{"formula": "amorphous Ga21S37Se42", "xc": "an ML model of a learned potential", "mass density ρm [g cm⁻³]": 3.6}
{"formula": "amorphous Ge38Sb8S54", "xc": "an ML model of a learned potential", "mass density ρm [g cm⁻³]": 3.5}
{"formula": "non-crystalline Sb27Si14Mn7S52", "xc": "an ML model of a learned potential", "mass density ρm [g cm⁻³]": 3.3}
{"formula": "amorphous Se oxynitride with 36% N", "xc": "an ML model of a learned potential", "mass density ρm [g cm⁻³]": 3.7}
{"formula": "non-crystalline Ge7Sb6S87", "xc": "an ML model of a learned potential", "mass density ρm [g cm⁻³]": 2.4}
{"formula": "amorphous Si46Sr37Al11Ti6 oxide", "xc": "an ML model of a learned potential", "mass density ρm [g cm⁻³]": 3.3}
{"formula": "non-crystalline Sn29As8S63", "xc": "an ML model of a learned potential", "mass density ρm [g cm⁻³]": 3.7}
{"formula": "non-crystalline Ge11Si4Se85", "xc": "an ML model of a learned potential", "mass density ρm [g cm⁻³]": 3.9}
{"formula": "non-crystalline As9Ge5Se69S17", "xc": "an ML model of a learned potential", "mass density ρm [g cm⁻³]": 3.7}
{"formula": "non-crystalline 85.1SiO2–9.8La2O3–5.2Y2O3 (mol%)", "xc": "an ML model of a learned potential", "mass density ρm [g cm⁻³]": 3.2}
{"formula": "amorphous Si55La45 oxynitride with 27% N", "xc": "an ML model of a learned potential", "mass density ρm [g cm⁻³]": 4.6}
{"formula": "amorphous S46Ge10Se25Sb19", "xc": "an ML model of a learned potential", "mass density ρm [g cm⁻³]": 3.8}